NiPt6Ag2 (R-3m) was studied in ML-r²SCAN, where its Drude plasma energy ħΩ_p equals 5.68 eV.
Within ML-r²SCAN, Ga8In3Zn4La2 (R-3m) is found to have a modulus of rigidity of 25.3 GPa.
Within ML-GGA-PBEsol, Ga2Ca3 (R-3) is found to have an estimated band gap of 0.00 eV.
BaSrSbCl (R-3m) was studied in ML-r2SCAN+rVV10, without spin-orbit coupling, averaged at 300 K, over all directions, where its average hole effective mass equals 2.64 mₑ.
The (010) surface of MgCdSb4 (F222) (from the bulk band edges) was studied in ML-r2SCAN+rVV10, where its ionisation energy equals 4.90 eV.
Within ML-r2SCAN with HSE06's shift, a-BaO-SiO2-B2O3 (molar ratio 64.6:31.2:4.2) (remark: a learned potential made the glass; this method failed a lab check) is found to have an estimated Tauc gap of 5.14 eV.
Within ML-r²SCAN, orthopyroxene zinc metasilicate is found to have a clamped-ion dielectric permittivity ε(∞) of 2.97.
Within ML-r2SCAN+U, NASICON-type MnTi4P6O24 is found to have a modulus of rigidity of 60 GPa.
Within ML-r2SCAN+rVV10, GdRb2CsBr6 (R3) is found to have an enthalpy of formation of -2.05 eV/atom.
Within ML-r²SCAN, Sc2NiO4 (R-3m) is found to have a modulus of rigidity of 51 GPa.
Within ML-HSE06 + SOC, Ge0.90625Sn0.09375/Si0.15625Ge0.8125Sn0.03125 on Ge0.9Sn0.1(001) (remark: this method failed a lab check) is found to have a conduction band offset of Si0.15625Ge0.8125Sn0.03125 with respect to Ge0.90625Sn0.09375 of 0.16 eV.
VMn4Si3 (Cmcm) was studied in ML-r²SCAN, where its enthalpy of formation equals -0.36 eV/atom.